Q: What does ML-r2SCAN+rVV10 give for a (100)-oriented surface of Sn(NH2)2F2 (C2/m)?
A: The ionization potential is 6.58 eV.